Properties predicted by machine learning:

| formula | symmetry | functional | result |
|---|---|---|---|
| La4N24Nb4PTa7(103) slab | I4mm | an ML model of the study of adsorption in HSE06+D4 (starting from r2SCAN's structures) | HSE06+D4 adsorption energy of chlorine -1.86 eV |
| CoSiW | Pnma | ML-DFT (r2SCAN) | ω_p 2.19 eV |